Machine-learning estimates for materials that may not exist (not calculations).

| Crystal | Symmetry | Method | Electron band mass [m₀] |
|---|---|---|---|
| NaSe2 (sodium selenide) | I-42d | ML-r2SCAN+rVV10 | 1.63 |
| NaTlCdCl6 (sodium thallium cadmium chloride) | P312 | ML-r2SCAN+rVV10 | 0.75 |